| Formula | Symmetry | System | Theory | Remark | Result |
|---|---|---|---|---|---|
| Hf₃Si₂ on top of InGaAs₂(001) | - | - | ML-DFT-r2SCAN | - | interfacial energy 0.3 J/m2 |
| C₆H₁₅ClP₂S | P1̄ | - | ML-r2SCAN+rVV10 | - | m_e* 2.5 m₀ |
| Co₂Ga₂Ge | P3m1 | (112̄0) face | an ML model of the study of adsorption in HSE06+D4 (starting from r2SCAN's structures) | - | HSE06-D4 adsorption energy of CO -2.1 eV |
| a-SiO₂/a-HfO₂ interface with Ta–Y oxide interlayer (cation ratio 75:25) | - | - | ML-DFT-r2SCAN | a learned potential made the glass; this method failed a lab check; the HfO2 is largely crystalline | threshold voltage shift -0.17 V |
| InGaAs (In content 68.75%)/In₀.₃₇₅Ga₀.₆₂₅As₀.₅₆₂₅Sb₀.₄₃₇₅ heterostructure, pseudomorphic on InP(001) | - | - | ML-HSE06 with spin–orbit coupling | this method failed a lab check | valence band offset ΔE_v (positive if lower in the second layer) -0.4 eV |
| Cs₂NaLi₃As₂ | Pm | (0 2 1) face | ML-r2SCAN+rVV10 | - | γ_surf 0.4 J/m2 |
| amorphous Si–Ta–Sc–O–N (25.8 at.% Si, 6 at.% Ta, 5.6 at.% Sc, 38.2 at.% O and 24.4 at.% N) | - | - | an ML model of a learned potential | - | mass density ρ_m 3.8 g/cm³ |
| C2/m Al2O3(100) on I-42d CuInSe2(110) | - | - | ML-r2SCAN+rVV10 with HSE06 band edges | - | valence band offset ΔE_v (positive if lower in the substrate) -2.6 eV |
| GaSb/Cd₀.₅₆₂₅Mg₀.₄₃₇₅S₀.₃₁₂₅Se₀.₆₈₇₅ heterostructure, pseudomorphic on InP(110) | - | - | ML-HSE06 with spin–orbit coupling | this method failed a lab check | valence band offset ΔE_v (positive if lower in the second layer) 2.2 eV |
| V₄As₃ on top of O-terminated diamond(001) | - | - | ML-r2SCAN with HSE06 band edges | this method failed a lab check | electron barrier height 3.0 eV |
| amorphous Si72Al16Ba12 oxide | - | - | ML-r2SCAN with HSE06's shift | a learned potential made the glass; this method failed a lab check | estimated Tauc bandgap E_g 6.7 eV |
| MgScGaH₂ | I4mm | - | ML-DFT-r2SCAN | - | estimated E_g 0.0 eV |
| Cu3WSe5 | Cm | - | ML-r2SCAN+rVV10 | - | plasma energy 1.5 eV |
| Cu₂InAlSe₄ | I4̄ | - | ML-r2SCAN+rVV10 | - | isotopically pure average lattice thermal conductivity at room temperature (r2SCAN, BTE) 5 W m-1 K-1 |
| Lu₂TiO₅ | Pnma | neutral Ti monovacancy, titanium chemical potential at its upper limit | ML-DFT-r2SCAN | - | formation enthalpy 14.3 eV |
| Gd3TlO6 | Cmc21 | - | ML-DFT-r2SCAN | - | static dielectric constant 18 |
| GaAs/In0.125Al0.875As0.625Sb0.375 on GaAs(001) | - | - | ML-HSE06 with spin–orbit coupling | this method failed a lab check | valence band offset ΔE_v (positive if lower in the second layer) -0.2 eV |
| crystalline TiW on amorphous HfSiO4 with 4.5 O/nm² between them | - | - | ML-DFT-r2SCAN | a learned potential made the glass; this method failed a lab check | effective work function 4.3 eV |
| Pt₂MnSnC | P4/mmm | - | ML-DFT-r2SCAN | - | plasma energy 3.9 eV |
| TiAl on top of AlN(0001̄) | - | - | ML-r2SCAN with HSE06 band edges | this method failed a lab check | electron barrier height 1.2 eV |
| Al₂SnS | I4̄2d | (1 1 0) face, from the bulk band edges | ML-DFT-HSE06 | - | valence band maximum below the vacuum level 5.2 eV |
| YPd₆Sn | P4/mmm | - | ML-DFT-r2SCAN | - | E_f -0.7 eV/atom |
| Ta3Be6SbO16 | C2/c | Be migration by the interstitial mechanism, charge: 2, path: the easiest | ML-r2SCAN on a learned potential's paths | - | E_mig 1.2 eV |
| SrNbAuGa | F4̄3m | - | ML-DFT-r2SCAN | - | plasma energy 3.9 eV |